Estimated by a model fitted to DFT

- Pnma PdSi(011)/Fm-3m HoS(100) stack: ML-predicted r²SCAN+rVV10 work of separation 1.65 J/m²